Properties predicted by machine learning for real and hypothetical materials (not simulated directly).

Fm-3m Rh(100) on Immm K2PtS2(013), fit 2 was studied in ML-r2SCAN+rVV10 (remark: this method failed a lab check), where its work of interfacial separation equals 1.62 J/m². Within ML-G0W0 with spin-orbit coupling, As2O2(TeO4) (P21/c) is found to have an estimated energy band gap of 5.41 eV. Within ML-r2SCAN+rVV10, the NdZrSb2 (100) surface (I41/amd) is found to have a surface energy per unit area of 0.70 J/m². In0.8125Al0.1875P/CdS0.1875Se0.3125Te0.5, coherently strained to (001)-oriented GaSb was studied in ML-HSE06 + spin-orbit coupling (remark: this method failed a lab check), where its barrier height for holes going from In0.8125Al0.1875P to CdS0.1875Se0.3125Te0.5 equals 0.01 eV.